Machine-learning estimates, not calculations

compound, theory, remark, work of separation W_sep [J/m2]
P63/mcm Zr5Ge3(10-10) on Cmc21 SrBi2Ta2O9(100), ML-predicted r2SCAN+rVV10, this method failed a lab check: work of separation, 3.83
MgCu2-type YNi₂(110)/cubic Ge(111), ML-predicted r2SCAN+rVV10, this method failed a lab check: work of separation, 3.09
Fm-3m TiN(100) on P63/mcm Y5Si3(10-10), ML-predicted r2SCAN+rVV10, -, 1.68
Pm-3n Nb3Ge(100) on R-3m BaSiF6(10-10), ML-predicted r2SCAN+rVV10, this method failed a lab check: work of separation, 0.64
fcc Cu(111)/cubic Tl₂PtCl₆(111), ML-predicted r2SCAN+rVV10, this method failed a lab check: work of separation, 1.11
CuPd(110) in contact with fluorite-structured SrF₂(111), ML-predicted r2SCAN+rVV10, this method failed a lab check: a work of adhesion's change between two substrates, 0.58
cubic SnF₃(100)/cubic CsPbBr₃(100), ML-predicted r2SCAN+rVV10, -, 0.37
inverse perovskite Ti₃InN(110)/cubic ZnGa₂O₄(110), ML-predicted r2SCAN+rVV10, this method failed a lab check: work of separation, 3.68